ML-DFT-r2SCAN predicts that the monoclinic ordered KTa₀.₅Nb₀.₅O₃ (001) surface (Cm) has an E_vac − E_VBM of 4.87 eV.
ML-DFT-r2SCAN predicts that the orthorhombic CdAlPS (110) surface (Pmn2₁) has an E_vac − E_VBM of 6.01 eV.
ML-DFT-r2SCAN gives the (010) surface of Na2MgSe2 (Ibam) an E_vac − E_VBM of 5.01 eV.
ML-r²SCAN+rVV10 gives the tetragonal Zn₁₂Co₂PtSe₅S₁₀ (110) surface (I-4) an E_vac − E_VBM of 5.53 eV.
ML-DFT-r2SCAN gives a (010) slab of orthorhombic SbO(OH) (Pmn2₁) an E_vac − E_VBM of 5.49 eV.
ML-r²SCAN+rVV10 predicts that the cubic Be₂Cd₂Ge₁₃As₂₀ (100) surface (P-43m) has an E_vac − E_VBM of 5.02 eV.
ML-DFT-r2SCAN predicts that the chalcopyrite LiGaSe₂ (105) surface has an E_vac − E_VBM of 5.98 eV.
ML-r²SCAN+rVV10 predicts that the orthorhombic Y₃TiGaSnO₉ (110) surface (Pbcm) has an E_vac − E_VBM of 4.90 eV.